Rough figures, taken from calculations and perturbed at random.

Within the approximate r²SCAN with HSE06 band edges approximation, the n-type Schottky barrier height for a TiNi/H-terminated diamond(001) Schottky contact (remark: this method failed its lab check) takes the value about 3.4 eV.
The approximate HSE06 data give the transition level ε(-/2-) measured from the VBM for the H–Zr complex (H_i–Zr_Al) in wurtzite aluminum nitride (P63mc) (remark: at or just beyond a band edge in HSE06) as 6.1 eV.
Property: segregation energy E_seg from the GaN interior; system: beryllium substituted for aluminum or gallium at the interface between Al0.25Ga0.75N and the GaN(0001) substrate (0.95×10¹⁴ per cm²); approximate r2SCAN value: 0.04 eV.
For a system consisting of a vertical WTe2/PtSSe heterostructure of monolayers (remark: this method failed a lab check: barrier for holes), the approximate r²SCAN+rVV10 with HSE06 band edges band offset VBM(PtSSe) − VBM(WTe2) is -1.1 eV.
The approximate r2SCAN data give the E_seg,min for barium in silver at 750 K as about -1.6 eV.
For the segregation energy E_seg from the Al0.25Ga0.75As interior for the Al0.25Ga0.75As/GaAs(001) heterojunction with an interfacial Cl interstitial (1.56×10¹⁴ per cm²), the approximate HSE06 value is -0.04 eV.
Density functional theory with approximate dielectric-dependent hybrid + spin-orbit coupling puts the band offset CBM(KTaO3) − CBM(Ba0.5Pb0.5Hf0.25Ge0.75O3) for the interface of Ba0.5Pb0.5Hf0.25Ge0.75O3 with KTaO3, (001) orientation, at the in-plane lattice constant of KTaO3 (remark: this method failed a lab check: barrier for electrons) at -0.20 eV.
Checked the approximate r2SCAN ΔE relative to the closest pair (lowest found, q = -1, d = 5.45 Å) for an In-vacancy complex (V_Si–In_Si) in diamond cubic silicon and got 1.93 eV.
